ML SnO on a Sn(100) electrode
functional: ML-r2SCAN+rVV10
work per unit area to rigidly separate the interface: 0.4 J/m^2

monolayer WSe2 on TiN(110)
functional: ML-r2SCAN+rVV10
work per unit area to rigidly separate the interface: 1.0 J/m^2

ML GeS on an As(0001) electrode
functional: ML-r2SCAN+rVV10
work per unit area to rigidly separate the interface: 0.3 J/m^2

ML BiOI on an Ag(100) electrode
functional: ML-r2SCAN+rVV10
work per unit area to rigidly separate the interface: 0.5 J/m^2

ML MoSSe (S side down) on an Al(100) electrode
functional: ML-r2SCAN+rVV10
work per unit area to rigidly separate the interface: 0.5 J/m^2

ML InSe on a Pd(111) electrode
functional: ML-r2SCAN+rVV10
work per unit area to rigidly separate the interface: 1.2 J/m^2

ML ZrS<sub>3</sub> on an AuIn<sub>2</sub>(111) electrode
functional: ML-r2SCAN+rVV10
work per unit area to rigidly separate the interface: 0.4 J/m^2

ML GaS on a PdBi<sub>2</sub> electrode
functional: ML-r2SCAN+rVV10
work per unit area to rigidly separate the interface: 0.3 J/m^2